Predictions of a model fitted to DFT for possibly hypothetical materials:

Q: What does ML-r²SCAN+U+rVV10 give for CsRbWF6 [P-31c] (remark: without LO-TO splitting)?
A: The maximum zone-center phonon frequency (no LO-TO splitting) is 583 cm^-1.

Task: estimate the ML-r2SCAN result for NiPdZnGa [F-43m].
Answer: shear elastic modulus 30.2 GPa

Task: estimate the ML-r²SCAN+rVV10 result for tantalum(110)/niobium pentoxide (110) (remark: this method failed a lab check).
Answer: W_sep 2.66 J/m^2

Task: estimate the ML-r²SCAN+rVV10 with HSE06 band edges result for the point defect Bi_S in barium disulfide [C2/c] (in the growth that favours it most) (remark: further charges may be stable).
Answer: energy of defect formation with the Fermi level at the gap centre 2.64 eV

Task: estimate the ML-HSE06 result for Sc6Si2TeSe3 [C2/m].
Answer: predicted band gap 0.00 eV

Task: estimate the ML-HSE06 result for amorphous Al66Sc27Si7 oxide (remark: a learned potential made the glass).
Answer: predicted bandgap with tail states 5.39 eV

Q: What does ML-r²SCAN+rVV10 give for the Nb2BS MAX phase (0001) surface?
A: The surface energy is 1.74 J/m^2.

Task: estimate the ML-r²SCAN+U and HSE06 result for Mn3O4F2 [P21/c].
Answer: static dielectric constant ε_0 13.2

Task: estimate the ML-r2SCAN result for (La2O3)0.709(ZnO)0.291 glass (remark: a learned potential made the glass).
Answer: static k value 25.3

Q: What does ML-r2SCAN give for MnCoRh4Ga2 [P4/mmm]?
A: The intrinsic resistivity at 300 K is 11.3 μΩ·cm.

Task: estimate the ML-r²SCAN+rVV10 result for amorphous Ga41Zn31Hf18Sn10 oxide (remark: a learned potential made the glass).
Answer: energy of formation -2.23 eV atom⁻¹

Q: What does ML-HSE06 with spin–orbit coupling give for the In0.9375Ga0.0625As/AlAs0.3125Sb0.6875 heterojunction, coherently strained to (001)-oriented AlSb (remark: this method failed a lab check)?
A: The conduction band offset of AlAs0.3125Sb0.6875 with respect to In0.9375Ga0.0625As is 1.19 eV.

Q: What does ML-r2SCAN give for MoNi5Rh6 [Cmmm]?
A: The K_0 is 243 GPa.

Task: estimate the ML-r2SCAN result for the platinum dialuminide–AlGaAs2(001) interface.
Answer: interfacial energy γ 1.03 J/m^2

Task: estimate the ML-r2SCAN result for CuSiNiSe [Amm2].
Answer: heat of formation -0.23 eV atom⁻¹

Q: What does ML-r²SCAN+rVV10 with HSE06 band edges give for a molybdenum dioxide (100) (P4_2/mnm)/lanthanum oxyorthosilicate (100) (P2_1/c) Schottky contact (remark: this method failed a lab check)?
A: The Schottky barrier height for electrons is 4.79 eV.

Q: What does an ML model of a learned potential give for amorphous Al52Ti34Ta8Si6 oxide?
A: The density is 3.88 g/cm^3.

Q: What does ML-r2SCAN give for bismuth vanadate [I4_1/amd] (at 300 K)?
A: The lattice thermal conductivity κ_pure of isotopically pure material is 1.85 W m-1 K-1.

Task: estimate the ML-r²SCAN+rVV10 result for amorphous B62Si32P6 oxide (remark: a learned potential made the glass).
Answer: modulus of elasticity 35.0 GPa

Task: estimate the ML-PBEsol with spin–orbit coupling result for Nb3Ag [Pm-3n].
Answer: intrinsic resistivity at 300 K 101 μΩ·cm

Task: estimate the ML-r²SCAN+rVV10 result for (In2O3)0.361(ZnO)0.354(SnO2)0.204(GeO2)0.082 glass (remark: a learned potential made the glass).
Answer: energy of formation -1.73 eV atom⁻¹

Q: What does ML-r²SCAN+rVV10 give for the 1L-SnSe2/nickel ditelluride interface?
A: The rigid work of separation is 0.32 J/m^2.

Task: estimate the ML-r²SCAN+U, with HSE06's ε∞ result for ZrMn3Si2O12 [I-4].
Answer: static dielectric constant ε_0 16.9

Q: What does ML-r²SCAN+rVV10 give for amorphous P47La36S17 (remark: a learned potential made the glass)?
A: The modulus of elasticity is 56 GPa.

Task: estimate the ML-r2SCAN result for ZnInGaSeS3 [P1].
Answer: predicted band gap 2.24 eV

Q: What does ML-r2SCAN give for the (101) surface of La3In2 [Immm]?
A: The work function Φ is 3.03 eV.

Q: What does ML-HSE06 give for the point defect C_O in Cr4Ti5GeO18 [P-1] (remark: further charges may be stable)?
A: The (+/0) charge transition level above the VBM is 2.00 eV.

Task: estimate the ML-r2SCAN result for a dilute La solute in vanadium [Im-3m].
Answer: solution energy E_sol (elemental solute reference) 3.38 eV

Task: estimate the ML-r²SCAN+rVV10 result for bilayer VNi2Te2 (remark: this method failed a lab check).
Answer: work of separation W_sep 0.381 J/m^2

Q: What does ML-r²SCAN+U and HSE06 give for InGeF5 [Immm]?
A: The static dielectric constant ε_0 is 15.8.

Q: What does ML-r²SCAN+rVV10 give for (Al2O3)0.515(TiO2)0.485 glass (remark: a learned potential made the glass)?
A: The density is 3.46 g/cm^3.

Q: What does ML-r2SCAN give for Ca3Sc9Rh2 [Immm]?
A: The ω_p is 1.72 eV.